Machine-learning estimates, not calculations

At the surrogate HSE06 level, a nearest-neighbor pair of a Te atom occupying a C site and Al replacing a C atom in diamond shows a fixed-charge binding energy for Al_C(-1) + Te_C(+2) → Al_C–Te_C(+1) of 2.43 eV. At the ML-predicted HSE06 level, interstitial H with the Mg_Ga substitutional defect as its nearest neighbour in InGaZnO4 (P2/m) (an ordered alloy) shows a binding energy with the Fermi level at the valence band's top of 0.23 eV. At the estimated r2SCAN level, migration of interstitial antimony in Al2O3 (C2/m) (θ-phase, charge +1) shows a rate-limiting migration barrier of 0.48 eV. At the estimated r2SCAN level, Mo interstitial in charge state +1 in wurtzite ZnO shows an activation energy for migration of 0.94 eV. At the estimated HSE06 level, the S-on-O substitution adjacent to one Ga atom in place of a host O atom in α-quartz SiO2 shows a charge-neutral pair binding energy of 1.02 eV. At the ML-HSE06 level, the Ag_Si-Sb_Si complex in SiGe, ordered as zinc blende (the real alloy is random) shows a binding energy, neutral complex from neutral partners of 0.95 eV. At the surrogate HSE06 level, the first-neighbour pair formed by Cl at a site normally held by N and a single Be interstitial in bulk hexagonal BN shows an energy lowering upon pairing, Cl_N(+2) + Be_i(0) → Cl_N–Be_i(+2) of 0.87 eV. At the ML-estimated HSE06 level, S at a site normally held by As paired with W occupying one Ga site at nearest-neighbour distance in zinc-blende GaAs (remark: shallow levels aren't counted) shows a +2/+1 thermodynamic level (from VBM) of 0.6 eV. At the surrogate r2SCAN level, interstitial Na carrying total charge +1 in ZrO2 (P21/c) (monoclinic) shows a hopping barrier for long-range diffusion of 2.34 eV. At the ML-predicted HSE06 level, diffusing Ti interstitials in charge state +1 in InP (zinc-blende) shows a kinetic barrier to long-range diffusion of 1.36 eV. According to ML-predicted HSE06, Cl substituting for N next to Mn replacing a Ga atom in wurtzite GaN (remark: shallow levels aren't counted) has a +2/+1 level relative to the VBM of 0.7 eV. According to estimated DFT-HSE06, a pair made of scandium incorporated on the boron sublattice and a vanadium interstitial defect in cubic AsB (No. 216) (remark: shallow levels aren't counted) has a transition level above valence band (+1/0) of 1.39 eV.